According to ML-r2SCAN meta-GGA, Pd20Sn3B6 (Fm-3m) has an imaginary permittivity ε″ at 633 nm of 17.1. At the ML-r2SCAN meta-GGA level, V3AuAl2 (P63/mmc) shows an imaginary permittivity ε″ at 633 nm of 23.3. At the ML-r2SCAN meta-GGA level, SrSc3V (C2/m) shows an imaginary permittivity ε″ at 633 nm of 16.4. At the ML-r2SCAN meta-GGA level, Al5PtGa6 (Immm) shows an imaginary permittivity ε″ at 633 nm of 38.2. According to ML-r2SCAN meta-GGA, Ca2CuZn (P4/mmm) has an imaginary permittivity ε″ at 633 nm of 4.4. According to ML-r2SCAN meta-GGA, TiMn6Si (P4/mmm) has an imaginary permittivity ε″ at 633 nm of 23.1. According to ML-r2SCAN meta-GGA, Ca2SnGeC (C2/m) has an imaginary permittivity ε″ at 633 nm of 13.4. At the ML-r2SCAN meta-GGA level, SnRhAu (I4mm) shows an imaginary permittivity ε″ at 633 nm of 17.2. At the ML-r2SCAN meta-GGA level, ThNb3Ga2C2 (P3m1) shows an imaginary permittivity ε″ at 633 nm of 21.1. According to ML-r2SCAN meta-GGA, FeGeP6 (C2/m) has an imaginary permittivity ε″ at 633 nm of 12.7. According to ML-r2SCAN meta-GGA, TcPt4Zn2Al (R-3m) has an imaginary permittivity ε″ at 633 nm of 22.6. At the ML-r2SCAN meta-GGA level, SiIn3Zn2 (P4/mmm) shows an imaginary permittivity ε″ at 633 nm of 25.4.